Formula  Symmetry  Functional  Stiffness coefficient c44 [GPa]
SrLa₂Mn₂O₇  I4/mmm, #139  ML-r2SCAN+U  80
Sr2MgWO6  Fm-3m  ML-r2SCAN  92
RbK₂Bi  Fm3̄m, #225  ML-r2SCAN+rVV10  12
La₆Y₂SnSe₃  C2/m, #12  ML-r2SCAN+rVV10  40